Estimates from a network trained on simulations for materials that may not exist (not first-principles results)

ML-HSE06 + SOC gives the Ge/Al₀.₃₁₂₅Ga₀.₆₈₇₅As heterojunction (substrate: Ge₀.₈₇₅Sn₀.₁₂₅(110)) (remark: this method failed a lab check) a hole barrier from the first layer into the second of 0.77 eV.